Estimates from a network trained on simulations (not simulated directly):

Calculations on ordered Na₀.₅Li₀.₅LaF₄ (Cmcm) with ML-HSE06 hybrid DFT yield a clamped-ion dielectric permittivity ε(∞) of 2.27.

Calculations on Na₂Te(110) covered by Mg(0001), lattice match 3 with ML-r2SCAN+rVV10 with HSE06 band edges (remark: this method failed a lab check) yield a Schottky barrier height for electrons of 0.59 eV.

Calculations on VMo₃Ga₂C₂ (P3m1) with ML-DFT (PBEsol) yield a shear elastic modulus of 112 GPa.

With ML-r2SCAN meta-GGA, we obtain for Zr2Co2Au (R3) a K_0 of 145 GPa.

With ML-r2SCAN+rVV10, we obtain for the LaAlO₃(101̄0)/Ca(111) interface (remark: this method failed a lab check) a W_sep of 1.26 J/m².

Calculations on a (1 0 0)-oriented InCoO₃ surface (C2/m) with an ML model of the study of adsorption in HSE06 (starting from r2SCAN's structures) yield a HSE06 adsorption energy of F of 1.86 eV.

With an ML model of a dielectric-dependent hybrid + spin-orbit coupling, we obtain for Ca₀.₅Pb₀.₅Zr₀.₅Hf₀.₅O₃/NaSbO₃ grown on SrHfO₃(001) (remark: this method failed a lab check) a CBO (second layer relative to the first layer) of -3.27 eV.

With ML-r2SCAN with HSE06's shift, we obtain for As₂₂Ge₆₀S₁₈ glass (remark: a learned potential made the glass; this method failed a lab check) an estimated Tauc optical gap of 0.47 eV.

With ML-r2SCAN meta-GGA, we obtain for Mn3V9Cr3Fe (Pm-3m) (remark: without LO-TO splitting) an ω_max(Γ) of 338 cm-1.

Calculations on PbTi₀.₇₅Zr₀.₂₅O₃/Ba₀.₅Sr₀.₅Sn₀.₂₅Ti₀.₇₅O₃ grown on SrHf₀.₇₅Ti₀.₂₅O₃(001) with an ML model of a dielectric-dependent hybrid + spin-orbit coupling (remark: this method failed a lab check) yield a CBO (second layer relative to the first layer) of 0.20 eV.

Calculations on Li₃V₂Ag₃F₁₆ (Cm) with ML-r2SCAN meta-GGA yield a hole effective mass m_p* of 8.7 m_0.

Calculations on NaBeB₄As₅ (P1̄) with ML-r2SCAN meta-GGA yield a shear elastic modulus of 45.5 GPa.